Estimates, from a fitted model

Columns: ML-estimated elastic constant C11 [GPa]; ML-estimated bulk modulus [GPa]
ZrK4Cs2S2Br18 | 18 12
TiY2O5 | 230 140
H8NCl5 | 16 12
Cs2TeF6 | 27 16
Ta0.8C0.2 | 380 240
Pr0.6Y1.4O3 | 220 140
AuCoCr | 230 160
W0.6Ru0.4 | 480 310
GeB2Mo5 | 460 270
TiCe | 66 45
Pd0.96Rh0.04 | 240 190
VDyNd2Rb2O8 | 150 80
Co0.95Rh0.05 | 270 190
PbMg0.66Nb0.34O3 | 170 110
AgCo | 170 130
TiB1.4775Ga0.4925 | 430 190
CaNiC2O6 | 220 100
Tl3RbF10 | 80 45
NaLuF4 (sodium lutetium fluoride) | 140 77
CaH2S2 | 48 21
MnSb2 (manganese diantimonide) | 90 49
GeCo3 | 280 190
Ta0.06Nb0.94C0.87 | 592 280
BaI2H12S6 | 16 10